Values estimated by a neural network (not first-principles results):

[ML-HSE06 with spin-orbit coupling where it matters, averaged at 300 K, over all directions] Na2GaSiTe4 (space group I-4), carriers: holes: direction-averaged hole mass from HSE06 = 1.1 mₑ
[ML-HSE06 with spin–orbit coupling] MgS0.125Se0.875/In0.625Ga0.375P on InP(001) (remark: this method failed a lab check): ΔE_v (MgS0.125Se0.875 relative to In0.625Ga0.375P) = -1.5 eV
[ML-r2SCAN+rVV10 with HSE06 band edges] MoSi2(110) contact to ML SnO (remark: this method failed a lab check): n-type Schottky barrier = 1.6 eV
[ML-DFT (r2SCAN)] triclinic LiCuAgF6 (space group #2): effective mass of a hole (m*_h) = 4 mₑ
[ML-r2SCAN+rVV10] amorphous Al76Ti16C8 oxide (remark: a learned potential made the glass): ΔE_f = -3.2 eV/atom
[ML-r2SCAN+rVV10 with HSE06 band edges] Sb(01-12) contact to ML MoTe2 (remark: this method failed a lab check): n-type Schottky barrier = 0.5 eV
[ML-DFT (r2SCAN)] SiAlTaOxNy glass (Si:Al:Ta = 41:38:21, O:N = 62:38) (remark: a learned potential made the glass): DC dielectric constant = 10
[ML-r2SCAN+rVV10] NiAl(110) on O-ended PdCoO2(0001) (delafossite structure) (remark: this method failed a lab check): W_sep = 3.3 J m⁻²
[ML-DFT (r2SCAN)] CaHf (space group Cmcm), (001) surface: work function Φ = 3.2 eV
[ML-r2SCAN+rVV10] monolayer α-In2Se3 (octahedral In down) on AuAl2(111): ideal work of separation (unrelaxed) = 1.4 J m⁻²
[an ML model of a dielectric-dependent hybrid with spin–orbit coupling] SrHfO3/CaSnO3 heterostructure, coherently strained to (001)-oriented BaHf0.5Sn0.5O3 (remark: this method failed a lab check): ΔE_v (SrHfO3 relative to CaSnO3) = 0.1 eV
[ML-DFT (r2SCAN)] AuB (space group Pnma), (210) surface: meta-GGA (r2SCAN) adsorption energy for *H = -0.4 eV
[ML-r2SCAN+rVV10] Cs2S3 (space group Cmc21): ΔH_f = -1.0 eV/atom
[ML-hybrid DFT (HSE06)] tetragonal HgCd3S4 (space group #121): predicted electronic band gap = 1.7 eV
[ML-DFT (r2SCAN)] tetragonal Cu4Zn (space group #87): ω_p = 9.0 eV
[ML-r2SCAN+rVV10] CuS(0001) on a ZnGa2O4(100) substrate (remark: this method failed a lab check): W_sep = 1.2 J m⁻²